These calculated values have been blurred a little, so none is exact

approximate HSE06 predicts that interstitial Br atoms with charge +1 in HfO2 in P21/c (monoclinic) has a migration energy (within the (1 0 0) plane) of 1.58 eV.